Estimates for ideal, clean interfaces

* ZnAs(010) with a Pt2B(0001) overlayer: ML-estimated r2SCAN+rVV10 (remark: this method failed a lab check: work of separation) work of separation 2.3 J/m²
* ZrSi2(010) with a Na(100) overlayer: ML-estimated r2SCAN+rVV10 work of separation 1.3 J/m²